crystal  symmetry  system  theory  result
tetragonal Sc2MgO4  P4122  (1 0 0) surface plane, from the bulk band edges  ML-HSE  E_vac − E_VBM 6.82 eV
orthorhombic Zn2BeSi3As6  Pna21  (0 1 0) surface plane  an ML model of the study of adsorption in HSE06 (starting from r2SCAN's structures)  DFT-HSE06 adsorption energy of atomic hydrogen -0.09 eV